ML-r2SCAN predicts that tetragonal ZrCu$_{2}$Bi$_{2}$O$_{4}$S$_{2}$ (I4/mmm, No. 139) has an effective mass of holes in the a–b plane of 0.87 m₀.
ML-r2SCAN predicts that RaGa2S(BS3)2 (R32) has an effective mass of holes in the a–b plane of 2.64 m₀.
ML-r²SCAN+U predicts that Mg7CaO8 (P4/mmm) has an effective mass of holes in the a–b plane of 2.10 m₀.
ML-r2SCAN predicts that AcLu2SeF7 (R-3m) has an effective mass of holes in the a–b plane of 1.44 m₀.
ML-r²SCAN+rVV10 predicts that tetragonal Ba$_{2}$IBrF$_{2}$ (P4mm, No. 99) has an effective mass of holes in the a–b plane of 1.42 m₀.
ML-r²SCAN+rVV10 gives trigonal Zn$_{3}$P$_{2}$Se$_{8}$ (P$\bar{3}$m1, No. 164) an effective mass of holes in the a–b plane of 0.73 m₀.
ML-r²SCAN+rVV10 predicts that tetragonal Ca$_{4}$N$_{2}$IBr (P$\bar{4}$m2, No. 115) has an effective mass of holes in the a–b plane of 6.2 m₀.
ML-r2SCAN predicts that trigonal Ga$_{2}$Np$_{6}$Rb$_{3}$CsO$_{24}$ (P$\bar{3}$, No. 147) has an effective mass of holes in the a–b plane of 44 m₀.
ML-r²SCAN+rVV10 gives LiGaSbH (P3m1) an effective mass of holes in the a–b plane of 0.232 m₀.
ML-r²SCAN+U predicts that tetragonal MoTaSr$_{2}$O$_{6}$ (I4/m, No. 87) has an effective mass of holes in the a–b plane of 2.26 m₀.
ML-r²SCAN+rVV10 predicts that rhombohedral TcCu$_{2}$Br$_{6}$ (R$\bar{3}$, No. 148) has an effective mass of holes in the a–b plane of 3.6 m₀.
ML-r²SCAN+U predicts that rhombohedral CrCsF$_{6}$ (R$\bar{3}$, No. 148) has an effective mass of holes in the a–b plane of 21.2 m₀.
ML-r2SCAN gives trigonal Al$_{4}$Sm$_{2}$Rb$_{4}$Si$_{2}$Sb$_{4}$O$_{21}$ (P$\bar{3}$m1, No. 164) an effective mass of holes in the a–b plane of 5.6 m₀.
ML-r²SCAN+U gives rhombohedral PtNiSr$_{3}$O$_{6}$ (R$\bar{3}$c, No. 167) an effective mass of holes in the a–b plane of 4.5 m₀.
ML-r2SCAN gives rhombohedral Sr$_{6}$YRhAl$_{6}$O$_{18}$ (R$\bar{3}$, No. 148) an effective mass of holes in the a–b plane of 22.3 m₀.
ML-r2SCAN gives Li4Sc3AlS8 (R-3m) an effective mass of holes in the a–b plane of 0.64 m₀.